Estimated by a model fitted to DFT

Compound & Symmetry & Case & Theory & Remark & Result \\
\hline
sapphire (Al2O3) & - & C_O-Sn_Al complex & ML-predicted HSE06 & - & pair binding energy at total charge +1 0.84 eV \\
cubic BN & - & interstitial K atom directly beside a single O atom replacing N & estimated HSE06 & shallow levels aren't counted & (+2/+1) level measured from the valence band maximum 3.94 eV \\
HfO2 & Pca21 & O_Hf-V_Hf complex & estimated HSE06 & shallow levels aren't counted & E(-2/-3) − E_VBM 2.18 eV \\
3C-SiC & - & one Te atom in place of a host C atom and B on the C sublattice on neighbouring sites & ML-HSE06 & shallow levels aren't counted & +2/+1 ionization level above the VBM 0.09 eV \\
rutile SnO2 & - & nearest-neighbor pair of Sb in place of one Sn atom and a Fe_Sn substitution & ML-predicted HSE06 & shallow levels aren't counted & ε(+2/+1) referenced to the valence band edge 0.59 eV \\
zinc-blende InP & F-43m & B substituting for In next to a Ta atom occupying an In site & ML-HSE06 & - & binding energy associated with B_In(0) + Ta_In(+1) → B_In–Ta_In(+1) 0.03 eV \\
MgO & Fm-3m & C_i-Fe_i complex & surrogate HSE06 & - & binding energy with pair and constituents neutral 1.91 eV \\
GaAs & F-43m & interstitial S with charge +1, zinc-blende & estimated HSE06 & - & migration barrier 1.15 eV \\
monoclinic ZrO2 & - & Ba-on-Zr substitution paired with one Be atom in place of a host Zr atom at nearest-neighbour distance & surrogate HSE06 & - & binding energy associated with Ba_Zr(0) + Be_Zr(0) → Ba_Zr–Be_Zr(0) 2.4 eV \\
rhombohedral LaAlO3 & R-3c & one Na atom in place of a host Al atom directly beside F occupying one O site & ML-HSE06 & - & binding energy (positive if they attract) (Fermi level at mid-gap) 0.87 eV \\
wurtzite GaN & - & Ca_Ga substitutional defect and a single C interstitial on neighbouring sites & estimated HSE06 & - & binding energy (attraction positive) for Ca_Ga(-1) + C_i(0) → Ca_Ga–C_i(-1) 0.59 eV \\
CdTe & - & interstitially diffusing Hf in charge state 0, zinc-blende & estimated HSE06 & - & migration energy 1.16 eV \\
HfZrO4 & Pc & C on Zr's site next to La on Zr's site, an ordered alloy & estimated HSE06 & shallow levels aren't counted & energy of the -1/-3 transition above the valence band top 4.56 eV \\
fluorite CaF2 & - & complex of one Mn atom in an interstitial position and the Si_Ca substitutional defect at nearest-neighbour separation & surrogate HSE06 & shallow levels aren't counted & -2/-3 thermodynamic level (from VBM) 8.97 eV \\
Cu2O & - & +2 state of diffusing Ge interstitials, cuprite & ML-estimated r2SCAN & - & migration enthalpy 0.69 eV \\
GaP & F-43m & interstitial N atoms, q = -1, zinc-blende & ML-predicted HSE06 & - & hopping barrier for long-range diffusion 1.59 eV \\